# Approximate values from a learned model for possibly hypothetical materials (not first-principles results)

Calculations on Sc2Ga4O9 (space group P-3c1) with ML-r2SCANh yield a clamped-ion dielectric permittivity ε(∞) of 4.05.

With ML-HSE, we obtain for TlCu(BF4)2 (space group P-3m1, #164) a clamped-ion dielectric permittivity ε(∞) of 2.06.

With ML-HSE, we obtain for Mg2(SeO3)F2 (space group Pnma, #62) a clamped-ion dielectric permittivity ε(∞) of 2.62.

With ML-r²SCAN, we obtain for SrY2S4 (space group C2/m, #12) a clamped-ion dielectric permittivity ε(∞) of 5.01.

With ML-HSE, we obtain for Rb3KRu2O8 (space group C2/c) a clamped-ion dielectric permittivity ε(∞) of 2.83.

Calculations on ordered Sr0.875Ca0.125MgAsCl (space group P1, #1) with ML-r²SCAN yield a clamped-ion dielectric permittivity ε(∞) of 5.12.

Calculations on Cu2C6P5H4Br (space group Cc) with ML-r²SCAN yield a r2SCAN electronic dielectric constant of 5.63.

Calculations on Cs2SnGe3O9 (space group P63/m, #176) with ML-HSE yield a clamped-ion dielectric permittivity ε(∞) of 2.93.